Estimates, from a fitted model

For each compound: ML-estimated enthalpy of formation from the elements [eV/atom]; ML-estimated volume per atom [Å³]; ML-estimated thermal conductivity [W/(m K)]; ML-estimated characteristic Debye temperature [kelvin]; ML-estimated temperature of fusion [K]
Yb-Ir compound YbIr3, -0.50 16.28 18 218 2095
Ag2Hg7P8Cl6, -0.40 23.0 0.72 176 730
LiS4Re, -0.63 20.3 3.6 228 926
F6Na2Ni, -2.3 12.32 2.3 323 747
EuI3 (europium iodide), -1.5 39.8 1.0 116 841
MnPt2.6Pd0.4, -0.39 14.77 52 279 1848
Hf-Al-Ga compound HfAl0.8Ga2.2, -0.45 16.95 38 372 1485
SnSiTe3, -0.23 31.3 1.3 149 840
C9H7I2Ti, 0.00 14.18 2.7 209 605
Ce3InSbP3, -1.3 26.6 1.5 257 1743
FeBi3O6, -1.3 15.15 1.6 260 1210
HgMoS4 (mercury molybdenum sulfide) (C2/c), -0.38 23.6 1.5 176 942
TmRhO3 (thulium rhodium oxide), -2.5 11.10 4.7 419 2044
Sr-Sn compound SrSn3 (Pm-3m), -0.49 28.2 17 194 951
Na0.41Li0.59Br, -1.8 23.5 1.2 233 800
Al0.79B0.21N (P6_3mc), -1.5 9.60 15 968 2144